SrCN2 in R-3m, B on N's site by ML-r²SCAN with HSE06 band edges (remark: further charges may be stable) → transition level above valence band (0/-1) 2.82 eV
ZrSiO4 in I41/a, N on Si's site by ML-r²SCAN with HSE06 band edges (remark: further charges may be stable) → transition level above valence band (0/-1) 3.07 eV
Sr2SnO4 (strontium orthostannate) in #64, Sn-site Mo by ML-HSE (remark: further charges may be stable) → transition level above valence band (0/-1) 4.17 eV
RbCu3Te2 in #12, Rb vacancy by ML-r²SCAN with HSE06 band edges (remark: further charges may be stable) → transition level above valence band (0/-1) 0.01 eV
LaNbO4 (lanthanum niobate) in #15, Nb-site vanadium by ML-DD-RSH-CAM (remark: further charges may be stable) → transition level above valence band (0/-1) 4.24 eV
RuAs3 in P-1, As vacancy by ML-HSE (remark: further charges may be stable) → transition level above valence band (0/-1) 0.75 eV
CaSiO3 in C2/c, F on O's site by ML-r²SCAN with HSE06 band edges (remark: further charges may be stable) → transition level above valence band (0/-1) 5.19 eV
KCu2NbSe4 in #40, Se-site N by ML-r²SCAN+rVV10 with HSE06 band edges (remark: further charges may be stable) → transition level above valence band (0/-1) 0.68 eV